Estimated by a model fitted to DFT

Crystal; Symmetry; System; Theory; Migration barrier [eV]
YOF; R-3m; Sb migration by the interstitial mechanism, rhombohedral, charge +3; ML-predicted r2SCAN meta-GGA; 1.94
bulk 2H-tungsten disulphide; -; Re_i migration, charge state +1; ML-r2SCAN meta-GGA; 1.4